# A fitted model's guesses for real and hypothetical materials (not first-principles results)

Ba4Ge2TeS3Br4 (space group P-1) was studied in ML-r2SCAN+rVV10, where its hole effective mass m$_h$* equals 2.13 m₀.